# Approximate values from a learned model for known or invented materials (not first-principles results)

Within ML-HSE, the (001) surface of CsLiMgH4 in P4/nmm (from the bulk band edges) is found to have an ionization energy of 3.42 eV. Within ML-r2SCAN+rVV10, a (101̄0) slab of MgI in P6₃mc (from the bulk band edges) is found to have an ionization energy of 4.94 eV. A (010) slab of Ce₂SeO₃ in C2/m (from the bulk band edges) was studied in ML-HSE, where its ionization energy equals 5.35 eV. Within ML-r²SCAN, a (112̄0) slab of LiSc(TeO₃)₂ in R3 (from the bulk band edges) is found to have an ionization energy of 6.85 eV. Within ML-r²SCAN, the (010) surface of SrGeAsP in Cc (from the bulk band edges) is found to have an ionization energy of 3.83 eV. Within ML-r2SCAN+rVV10, a (0001) slab of CsYMgSe₃ in R3̄m (from the bulk band edges) is found to have an ionization energy of 2.48 eV. A (001) slab of Cs₂NpSnO₂F₇ in C2/m (from the bulk band edges) was studied in ML-r²SCAN, where its ionization energy equals 5.43 eV. Within ML-r²SCAN, the (12-2) surface of SrF2 in P1 (from the bulk band edges) is found to have an ionization energy of 7.84 eV. A (100) slab of SrEr₂O₄ in Pnma (from the bulk band edges) was studied in ML-HSE (remark: 4f levels left out), where its ionization energy equals 4.46 eV. Within ML-r2SCAN+rVV10, the (103) surface of In4Al3P7 in Imm2 (from the bulk band edges) is found to have an ionization energy of 5.59 eV. A (231) slab of ZnTa₂F₁₂ in P1̄ (from the bulk band edges) was studied in ML-HSE, where its ionization energy equals 11.98 eV. A (0001) slab of KGdSe₂ in R3̄m (from the bulk band edges) was studied in ML-r2SCAN+rVV10, where its ionization energy equals 2.08 eV. Within ML-HSE, the (001) surface of FeAu2RhO4 in P2/m (from the bulk band edges) is found to have an ionization energy of 5.96 eV. A (001) slab of AgZrF₅ in Immm (from the bulk band edges) was studied in ML-r²SCAN, where its ionization energy equals 7.18 eV. The (100) surface of MgHg2S3 in Cmc21 (from the bulk band edges) was studied in ML-HSE, where its ionization energy equals 6.57 eV. A (001) slab of Mg(BH₄)₂ in Fddd (from the bulk band edges) was studied in ML-HSE, where its ionization energy equals 8.68 eV. A (100) slab of zircon-type ErVO₄ (from the bulk band edges) was studied in ML-HSE (remark: 4f levels left out), where its ionization energy equals 8.85 eV. A (213̄4) slab of Y₃ScO₆ in R3̄ (from the bulk band edges) was studied in ML-HSE, where its ionization energy equals 6.14 eV. Within ML-r2SCAN+rVV10, a (100) slab of Mg₃Bi₂N₄ in Pnnm (from the bulk band edges) is found to have an ionization energy of 4.37 eV. A (110) slab of Sr₃AlRhO₆ in I4̄2m (from the bulk band edges) was studied in ML-HSE, where its ionization energy equals 3.91 eV. The (001) surface of Sr2ZnN2 in I4/mmm (from the bulk band edges) was studied in ML-r²SCAN, where its ionization energy equals 1.90 eV. The (01-12) surface of Sr3Lu4O9 in R-3 (from the bulk band edges) was studied in ML-HSE, where its ionization energy equals 5.08 eV. Within ML-r2SCAN+rVV10, a (100) slab of Ba₈Ca₄YIn₇As₁₆ in C2/m (from the bulk band edges) is found to have an ionization energy of 3.62 eV. A (201̄) slab of C₁₄H₈AgN₅ in C2/c (from the bulk band edges) was studied in ML-r²SCAN, where its ionization energy equals 5.20 eV.